Task: estimate the ML-r²SCAN+rVV10 result for Bi6GeTe10 (R-3m, rhombohedral).
Answer: effective mass of holes 0.293 mₑ